Machine-learning estimates, not calculations

{"formula": "WC (11-20)/CaAg (001)", "xc": "estimated r²SCAN+rVV10", "ideal work of separation [J m-2]": 2.41}
{"formula": "Zr5Al3C (10-10)/Ac (100)", "xc": "estimated r²SCAN+rVV10", "ideal work of separation [J m-2]": 2.12}